Please note that all values here are machine-learned estimates of the indicated method's results, not actual calculations or measurements. Some random noise has been added.

[ML-estimated r2SCAN+rVV10] The film-substrate work of separation (including relaxation, with the impurity remaining on the surface where it is more stable) for Ir(111) in contact with MoB2(01-12) (rhombohedral MoB2 structure) across an interface containing 10.4 Cl atoms per square nanometre (remark: this method has passed no lab check, and failed one on pairs that react) is 1.0 J/m².
For Tl(0001) in contact with rock salt-type KBr(001) across an interface containing 7.0 atoms/nm² of C (remark: not checked against measurements), the film-substrate work of separation (including relaxation, with the impurity remaining on the surface where it is more stable) expected from ML-estimated r2SCAN is about 0.3 J/m2.
The value we adopt for the ML-estimated HSE06 binding energy (cost of moving the two defects far apart, all species neutral) of a pair of adjacent defects in Ge (Fd-3m) comprising an extra Co atom between lattice sites and interstitial Mn is about 1.6 eV.
As for Sn at a site normally held by Al adjacent to the Sb_Al substitutional defect in AlN (remark: all defects neutral), the binding energy with ML-estimated HSE06 comes out at about 0.6 eV.
Our ML-estimated HSE06 estimate of the association energy (energy released on pairing, with all species neutral) for the Au_Zn substitutional defect in the first coordination shell of a single B interstitial in zinc-blende ZnSe is 3.5 eV.
Property: film-substrate work of separation (including relaxation, with the impurity remaining on the surface where it is more stable); system: Ag(111) on rhombohedral MoB2-type MoB2(01-12) with C at a dose of 4.6e14 cm^-2 where the two meet (remark: this method has passed no lab check, and failed one on pairs that react); ML-estimated r2SCAN+rVV10 value: 1.97 J/m2.
Density functional theory with ML-estimated HSE06 puts the pairwise binding energy for Pd substituting for Ti adjacent to substitutional P on the O site in anatase TiO2 (remark: all defects neutral) at 2.42 eV.
Next is a complex of a single Bi atom replacing Al and an empty O lattice site at nearest-neighbour separation in θ-Al2O3, where ML-estimated HSE06 puts the neutral-pair binding energy at about 3.58 eV.
Checked the ML-estimated r2SCAN+rVV10 interfacial work of separation for Au(111)/A-type sesquioxide-type La2O3(0001) with 9.6e14 atoms/cm² of N between film and substrate (remark: this method failed a lab check: a work of adhesion's change between two substrates) and got 0.61 J/m².
For Mo at a site normally held by Ge and a single Cr atom replacing Ge in adjacent positions in the Ge (Fd-3m) lattice, we find the ML-estimated HSE06 binding energy (energy released when two neutral defects form a neutral pair) to be 2.0 eV.
